Estimated by a model fitted to DFT

hafnon (hafnium orthosilicate), yttrium–manganese complex (Y_Hf–Mn_i)
functional: ML-HSE06
binding energy of the complex ((Y_Hf-Mn_i)^{+2} from Y_Hf^{-1} + Mn_i^{+3}, isolated defects minus complex): 1.49 eV

C-type scandium(III) oxide, cadmium–tantalum complex (Cd_Sc–Ta_Sc)
functional: estimated HSE06
binding energy of the complex ((Cd_Sc-Ta_Sc)^{-1} from Cd_Sc^{-1} + Ta_Sc^{0}, isolated defects minus complex): 0.17 eV

hafnium dioxide (HfO2) [Pca2_1], scandium–nitrogen complex (Sc_Hf–N_i)
functional: ML-estimated HSE06
remark: shallow levels aren't counted
charge-state transition level (0/+1) referenced to the VBM: 2.21 eV

C [Fd-3m], S on C's site next to interstitial Li
functional: ML-HSE06
binding energy of the complex ((S_C-Li_i)^{+3} from S_C^{+2} + Li_i^{+1}, isolated defects minus complex): -2.17 eV

aluminum nitride (AlN), niobium–vacancy complex (Nb_Al–V_Al)
functional: ML-predicted HSE06
binding energy of the complex ((Nb_Al-V_Al)^{+2} from Nb_Al^{+2} + V_Al^{0}, isolated defects minus complex): 0.66 eV

zirconium oxide (ZrO2) [P4_2/nmc], interstitial sodium diffusion, tetragonal, q=+1
functional: estimated r2SCAN
migration barrier: 1.98 eV

gallium(III) nitride (GaN), aluminum–cobalt complex (Al_Ga–Co_i)
functional: ML-estimated HSE06
remark: shallow levels aren't counted
charge-state transition level (+1/+2) referenced to the VBM: 1.34 eV

α-Al2O3 [R-3c], B on Al's site next to interstitial Fe
functional: ML-HSE06
binding energy of the complex (Fermi energy at mid-gap, isolated defects minus complex): 0.94 eV